Neural-network predictions for possibly hypothetical materials:

hexagonal CuRb₄CsP₂ [P6₃/mmc, no. 194]
functional: ML-r2SCAN+rVV10
predicted band gap: 0.56 eV

film of Pd(111) on olivine-type BeAl₂O₄(100)
functional: ML-r2SCAN+rVV10 with HSE06 band edges
electron barrier: 5.82 eV

In0.1875Ga0.8125As0.125Sb0.875/Al0.75Ga0.25As0.5625Sb0.4375 on InP(001)
functional: ML-HSE06 + spin-orbit coupling
remark: this method failed a lab check
electron barrier from the first layer into the second: 0.26 eV

tetragonal Be₂SrN₂ [I4/mcm, no. 140], As at the N position
functional: ML-r2SCAN with HSE06 band edges
remark: further charges may be stable
transition level above valence band (0/-1): 3.41 eV